Surrogate-model predictions

[ML-estimated HSE06] monoclinic HfO2, one Lu atom in place of a host Hf atom next to a single Ag atom replacing Hf: binding energy of the -2 complex = 0.14 eV